Estimates for ideal, clean interfaces

| Crystal | Theory | Interface separation energy [J/m2] |
|---|---|---|
| cubic Na<sub>2</sub>Se(110)/cubic InSb(110) | ML-predicted r²SCAN+rVV10 | 0.77 |
| body-centered cubic W(110)/hexagonal close-packed Os(0001) | ML-predicted r²SCAN+rVV10 | 6.34 |